Estimated by a model fitted to DFT

compound	theory	remark	result
δ-Ni2Si(100) on top of rhombohedral MgAl2Se4(0001)	surrogate r2SCAN+rVV10	this method failed a lab check: work of separation	ideal work of separation (W_sep) 1.2 J m-2
bcc vanadium(110) on top of cubic Mo3Ge(100)	surrogate r2SCAN+rVV10	-	ideal work of separation (W_sep) 5 J m-2
Pnnm RuAs2(001) on Cmcm AgCuS(100)	surrogate r2SCAN+rVV10	-	ideal work of separation (W_sep) 1.3 J m-2
fcc gold(100) on top of monoclinic CuAl(10-1)	surrogate r2SCAN+rVV10	-	ideal work of separation (W_sep) 2.9 J m-2
I4/mmm In(101) on Pm-3m LaPb3(100)	surrogate r2SCAN+rVV10	-	ideal work of separation (W_sep) 1.3 J m-2
AgMg(110) on NiGe(210) (MnP structure)	surrogate r2SCAN+rVV10	this method has passed no lab check, and failed one on pairs that react	separation work 2.1 J m-2
hexagonal scandium diboride (11-20) on top of hexagonal BaAg5(10-10)	surrogate r2SCAN+rVV10	-	ideal work of separation (W_sep) 2.1 J m-2
Pm-3m HfRu(100) on Cmcm Pd3Te2(110)	surrogate r2SCAN+rVV10	-	ideal work of separation (W_sep) 4.2 J m-2
P63/mmc C(0001) on I41md NbAs(001)	surrogate r2SCAN+rVV10	-	ideal work of separation (W_sep) 1.4 J m-2
hexagonal titanium(10-10) on top of cubic scandium trialuminide (100)	surrogate r2SCAN+rVV10	-	ideal work of separation (W_sep) 3.8 J m-2
fcc palladium(100) on top of monoclinic hafnium triselenide (101)	surrogate r2SCAN+rVV10	this method failed a lab check: work of separation	ideal work of separation (W_sep) 2 J m-2
Pm-3n V3Si(100) on I41/amd ZrSiO4(110)	surrogate r2SCAN+rVV10	this method failed a lab check: work of separation	ideal work of separation (W_sep) 1.5 J m-2
AuCu3-type TmIn3(110) on top of tantalum nitride (10-10) (P-6m2)	surrogate r2SCAN+rVV10	-	ideal work of separation (W_sep) 1.9 J m-2
Fm-3m CaF2(111) on R-3m Sr2NI(0001)	surrogate r2SCAN+rVV10	-	ideal work of separation (W_sep) 0.2 J m-2
Fm-3m ZrN(100) on Pnma TiSi(001)	surrogate r2SCAN+rVV10	-	ideal work of separation (W_sep) 2.3 J m-2
bcc chromium(100) on top of orthorhombic lead zirconate (001)	surrogate r2SCAN+rVV10	this method failed a lab check: work of separation	ideal work of separation (W_sep) 2 J m-2